Surrogate-model predictions

At the ML-HSE06 hybrid DFT level, the Bi_{C}–Niᵢ center in 3C-silicon carbide (F4̄3m) shows a pair binding energy (positive means attraction) for Fermi level at the conduction band minimum of 0.42 eV. According to surrogate HSE06 hybrid DFT, As on O's site next to Zn on O's site in InGaZnO4 (P2/m) (an ordered alloy) has a pair binding energy (positive means attraction) for (As_{O}–Zn_{O}) (q = +5) from As_{O} (q = +3) + Zn_{O} (q = +2) of 0.09 eV.